A fitted model's guesses for materials that may not exist (not simulated directly)

Cu3MgGe2O8 (P43212) was studied in ML-r2SCAN+U, where its estimated band gap equals 2.11 eV. Rb2CrCl5·H2O (Pnma, no. 62) was studied in ML-r2SCAN+U, where its shear modulus equals 7.6 GPa. Within ML-r2SCAN+rVV10, amorphous SbPTe (atomic ratio Sb:P:Te = 35:31:34) (remark: a learned potential made the glass) is found to have a Young's modulus of 25.7 GPa. Within ML-r2SCAN+rVV10, Ni(111) on HfN(110) (rock salt structure) (remark: this method failed a lab check) is found to have a work of separation of 3.91 J/m².